# Learned estimates of DFT results for possibly hypothetical materials

formula; functional; remark; result
In0.625Al0.3125Ga0.0625As/In0.8125Ga0.1875As0.5P0.5 heterojunction on a (001) InP substrate; ML-HSE06 with spin–orbit coupling; this method failed a lab check; barrier height for electrons going from In0.625Al0.3125Ga0.0625As to In0.8125Ga0.1875As0.5P0.5 -0.16 eV
Al0.875Ga0.125As0.875P0.125/Ga0.625Al0.375As heterojunction on a (110) AlAs substrate; ML-HSE06 with spin–orbit coupling; this method failed a lab check; barrier height for electrons going from Al0.875Ga0.125As0.875P0.125 to Al0.375Ga0.625As 0.14 eV
Sn0.125Ge0.875/Ge0.1875Si0.8125 heterojunction on a (110) GaAs substrate; ML-HSE06 with spin–orbit coupling; this method failed a lab check; barrier height for electrons going from Ge0.875Sn0.125 to Si0.8125Ge0.1875 -0.14 eV
Hg0.5625Zn0.4375S/In0.5625Ga0.4375As on InP(110); ML-HSE06 with spin–orbit coupling; this method failed a lab check; barrier height for electrons going from Hg0.5625Zn0.4375S to In0.5625Ga0.4375As 0.32 eV
InAs0.75P0.25/In0.8125Ga0.1875N on InAs(001); ML-HSE06 with spin–orbit coupling; this method failed a lab check; barrier height for electrons going from InAs0.75P0.25 to In0.8125Ga0.1875N -0.18 eV
Hg0.5Cd0.5S0.625Se0.3125Te0.0625/In0.1875Al0.8125As0.75Sb0.25 heterojunction on a (001) InP substrate; ML-HSE06 with spin–orbit coupling; this method failed a lab check; barrier height for electrons going from Hg0.5Cd0.5S0.625Se0.3125Te0.0625 to In0.1875Al0.8125As0.75Sb0.25 1.40 eV
Al0.5625Ga0.4375As/In0.5Al0.5As on InP(001); ML-HSE06 with spin–orbit coupling; this method failed a lab check; barrier height for electrons going from Al0.5625Ga0.4375As to In0.5Al0.5As -0.22 eV
Al0.5In0.5As/Ga0.8125Al0.1875As heterojunction on a (001) In0.6875Al0.3125Sb substrate; ML-HSE06 with spin–orbit coupling; this method failed a lab check; barrier height for electrons going from In0.5Al0.5As to Al0.1875Ga0.8125As -0.34 eV